Surrogate-model predictions

Task: estimate the estimated HSE06 hybrid DFT result for the Y_Zr–N_i complex in m-zirconium oxide.
Answer: binding energy (positive if they attract) (between neutral defects) 2.53 eV

Task: estimate the surrogate HSE06 hybrid DFT result for the Cu_Cd–Fe_Cd complex in sphalerite-type cadmium telluride.
Answer: binding energy (positive if they attract) (Cu_Cd(0) + Fe_Cd(+1) → Cu_Cd–Fe_Cd(+1)) 0.16 eV

Task: estimate the ML-HSE06 hybrid DFT result for the Re_W–C_i complex in 2H-tungsten diselenide (space group P6_3/mmc, No. 194).
Answer: binding energy (positive if they attract) (Re_W(0) + C_i(-1) → Re_W–C_i(-1)) 0.9 eV

Q: What does estimated HSE06 hybrid DFT give for the Al_Sn–F_i complex in rutile stannic oxide (space group P4_2/mnm, No. 136)?
A: The binding energy (positive if they attract) (Al_Sn(-1) + F_i(0) → Al_Sn–F_i(-1)) is 0.59 eV.

Q: What does surrogate HSE06 hybrid DFT give for the Be_C–W_C complex in C (carbon) (space group Fd-3m, No. 227)?
A: The binding energy (positive if they attract) (Be_C(-1) + W_C(+2) → Be_C–W_C(+1)) is 4.56 eV.

Task: estimate the ML-HSE06 hybrid DFT result for the In_Hf–Sr_Hf complex in ferroelectric orthorhombic hafnium dioxide.
Answer: binding energy (positive if they attract) (In_Hf(0) + Sr_Hf(+1) → In_Hf–Sr_Hf(+1)) 0.52 eV

Task: estimate the surrogate HSE06 hybrid DFT result for Ca on In's site next to a vacancy of In in bixbyite In2O3 (space group Ia-3).
Answer: binding energy (positive if they attract) (Ca_In(-1) + v_In(-3) → Ca_In–v_In(-4)) -0.97 eV

Task: estimate the ML-predicted HSE06 hybrid DFT result for the Ca_Hf–Zr_i complex in ordered Hf0.5Zr0.5O2 (space group Pc, No. 7) (atomically ordered alloy).
Answer: binding energy (positive if they attract) (between neutral defects) 7.65 eV